compound & symmetry & functional & predicted E_g^dir (with SOC) [eV] \\
\hline
C2H8NCl & P21/m & ML-HSE06 & 7.10 \\
LuAtO3 & R3m & ML-HSE06 & 1.97 \\